Machine-learned estimates follow: all values approximate what the named method would give, and none is a calculation or measurement. Some random noise has been added.

Checked the ML-predicted HSE06 association energy (isolated defects minus complex) for neutral pair from neutral constituents for the vacancy–aluminum complex (V_O–Al_i) in cuprite Cu2O and got about 1.35 eV.
The ML-predicted HSE06 prediction for the binding energy of the complex (positive if bound) for neutral defects of the Bi–O complex (Bi_Be–Oᵢ) in bromellite (BeO) is about 5.11 eV.
Turning to the Cu interstitial adjacent to substitutional Ta on the Si site in zircon-type ZrSiO4, the ML-predicted HSE06 pair binding energy for neutral defects (positive if bound) amounts to -0.04 eV.
We report the ML-predicted HSE06 binding energy (positive if they attract) (between neutral defects) for the (H_O–Na_i) defect complex in alpha-aluminum oxide (R-3c) as 3.22 eV.
For Si on In's site next to interstitial Ni in bixbyite In2O3 (Ia-3), we find the ML-predicted HSE06 binding energy E_b (neutral pair from neutral constituents, energy cost of separating the pair) to be about 0.5 eV.
Here the E_bind (neutral defects, > 0 is attractive) for the Va_{Sr}-Sb_{Sr} complex in antiferrodistortive SrTiO3 is given by ML-predicted HSE06 as about 2.8 eV.
The ML-predicted HSE06 result for the binding energy of the complex (positive means attraction) for neutral pair from neutral constituents of the Li-Ru pair (Li$_{i}$–Ru$_{Hf}$) in m-hafnium dioxide is 4.78 eV.
We report the ML-predicted HSE06 binding energy of the complex (> 0 is attractive) for neutral defects for the lanthanum–ruthenium complex (La_Ga–Ru_Ga) in zinc-blende gallium(III) antimonide as 1.2 eV.
Using ML-predicted HSE06, we find that the binding energy (drop in energy from two distant neutral defects to one neutral pair) for 1L-WSe₂ containing the Bi_Se substitutional defect and the Se monovacancy as nearest neighbours is about 0.8 eV.
The ML-predicted HSE06 prediction for the defect-defect binding energy of substitutional zirconium on the W site and substitutional arsenic on the S site in adjacent positions in the 1L-WS₂ lattice (remark: all defects neutral) is 1.2 eV.
For the W_Be-V_O complex in bromellite (BeO), the complex binding energy for neutral pair from neutral constituents (> 0 is attractive) expected from ML-predicted HSE06 is 1.63 eV.
ML-predicted HSE06 predicts the binding energy Eb (> 0 is attractive) for neutral pair from neutral constituents for an As dopant on a C site adjacent to a F interstitial in 4H-SiC (P63mc) to be 2.9 eV.
Density functional theory with ML-predicted HSE06 puts the binding energy (positive if they attract) (between neutral defects) for the F(O)-Hf(Al) complex in alpha-Al2O3 at about 0.2 eV.
In ML-predicted HSE06, the binding energy (positive if they attract) (between neutral defects) associated with the S_i–Te_As pair in cubic BAs (#216) is 1.14 eV.
Our ML-predicted HSE06 estimate of the binding energy (positive if they attract) (between neutral defects) for Al on In's site next to interstitial Pd in bixbyite In2O3 (Ia-3) is 1.11 eV.
For Cl on P's site next to Si on P's site in zinc-blende GaP (F-43m), ML-predicted HSE06 gives the binding energy (positive if they attract) (between neutral defects) as 1.8 eV.
